Machine-learning estimates, not calculations

compound & method & remark & work of separation [J/m²] \\
\hline
cubic NbN(100) deposited on ZnAl$_2$S$_4$(100) & ML-r2SCAN+rVV10 & this method failed a lab check: work of separation & 0.96 \\
PrH$_2$(110) deposited on PbI$_2$(0001) [4H polytype] & ML-r2SCAN+rVV10 & this method failed a lab check: work of separation & 0.51 \\